These calculated values have been blurred a little, so none is exact.

In approximate r²SCAN+rVV10 with HSE06 band edges, the barrier height for holes going from KPrTe₂ to MgPdF₆ associated with R-3m KPrTe2(10-11) on R-3 MgPdF6(11-20) (remark: 4f levels left out) is 2.11 eV.
We consider Sn on Hf's site next to Sr on Hf's site in monoclinic HfO2 (P21/c), for which the approximate PBE0 metastable transition level ε(−1/−2) measured from the VBM is 2.06 eV.
For the In_Ga–Nᵢ pair in GaN (remark: In_Ga–N_i(-1) is lower with its parts further apart), the binding energy E_b for In_Ga⁰ + Nᵢ⁻¹ ⇌ (In_Ga–Nᵢ)⁻¹ (> 0 is attractive) at the approximate DFT-r2SCAN level of theory is -0.2 eV.
For reference, the approximate DFT-r2SCAN dopant energy at the interface relative to that in bulk GaAs for the In₀.₂₅Ga₀.₇₅As/GaAs(001) heterostructure with an interfacial As atom replaced by S (1.56 x 10^14 cm^-2) is about -0.2 eV.
The approximate DFT-HSE06 prediction for the binding energy E_b for neutral defects (> 0 is attractive) of the Al_Zr–Hᵢ pair in HfZrO₄ (Pc, #7, ordered alloy phase) is 4.72 eV.
The approximate r²SCAN+rVV10 with HSE06 band edges functional places the E_F − E_v at the interface for Fm3̄m GeTe(110) covered by Fm3̄m YB₁₂(110) (remark: this method failed a lab check: a barrier's change between two metals on one substrate) at 0.27 eV.
For the As_Ga–Ga_As pair in GaAs, the approximate DFT-HSE06 binding energy E_b for As_Ga⁺¹ + Ga_As⁻¹ ⇌ (As_Ga–Ga_As)⁰ (> 0 is attractive) is about 2.51 eV.
The table lists the approximate HSE06+SOC barrier height for electrons going from In₀.₃₁₂₅Al₀.₅₆₂₅Ga₀.₁₂₅As to InP for the junction between In₀.₃₁₂₅Al₀.₅₆₂₅Ga₀.₁₂₅As and InP grown on InP(001) as -0.52 eV.
With approximate r²SCAN+rVV10 with HSE06 band edges, the barrier height for holes going from ZrNBr to Sb₂Te₂Se for monolayer Sb₂Te₂Se stacked on monolayer ZrNBr (remark: this method failed a lab check: barrier for holes) is -2.03 eV.
For reference, the approximate DFT-HSE06 dopant energy at the interface relative to that in bulk GaN for Sb in place of N at the interface of AlN on GaN(0001) (2.85×10¹⁴ per cm²) is -0.03 eV.
Result for the Ca_Al–Zn_Al pair in alpha-Al₂O₃, approximate DFT-HSE06 level, transition level ε(−1/−2) measured down from the CBM: 6.37 eV.
For the Li_Zn–Sn_Zn pair in ZnO (remark: at or just beyond a band edge in HSE06), approximate DFT-HSE06 gives the transition level ε(+1/0) measured from the VBM as 3.31 eV.
